Estimated by a model fitted to DFT

Formula & Symmetry & System & Theory & Remark & Result \\
\hline
crystalline InGaZnO4, with Ga and Zn ordered in rows & - & La occupying one Ga site next to one Si atom in place of a host In atom & surrogate HSE06 & - & fixed-charge binding energy for La_Ga(+1) + Si_In(+1) → La_Ga–Si_In(+2) 0.35 eV \\
GaP & - & -2 state of the Zr_Ga–V_Ga complex, zinc-blende & ML-r2SCAN & - & migration barrier 2.14 eV \\
bixbyite In2O3 & - & nearest-neighbour pair of Zn at a site normally held by In and Cu at an interstitial site & surrogate HSE06 & shallow levels aren't counted & E(+1/0) − E_VBM 2.04 eV \\
alpha-Al2O3 & R-3c & N on the O site paired with P substituting for O & ML-predicted HSE06 & shallow levels aren't counted & thermodynamic charge transition level (-1/-2) from the valence band 4.34 eV \\
BAs & F-43m & mobile interstitial Sb in charge state +3, zinc-blende & ML-estimated HSE06 & - & migration barrier 2.63 eV \\
monoclinic ZrO2 & - & one Fe atom in place of a host Zr atom with substitutional Nb on the Zr site as its nearest neighbour & ML-predicted HSE06 & - & binding energy (positive if they attract) (Fe_Zr(-2) + Nb_Zr(-1) → Fe_Zr–Nb_Zr(-3)) -0.29 eV \\
rutile SnO2 & - & As at a site normally held by O directly beside Cd on the Sn sublattice & ML-predicted HSE06 & shallow levels aren't counted & CBM-referenced depth of ε(-1/-2) 0.12 eV \\
cubic Sc2O3 & Ia-3 & Mn at a Sc site beside Hf in place of one Sc atom & ML-HSE06 & - & binding energy (positive if they attract) (Hf_Sc(+1) + Mn_Sc(+2) → Hf_Sc–Mn_Sc(+3)) -0.39 eV \\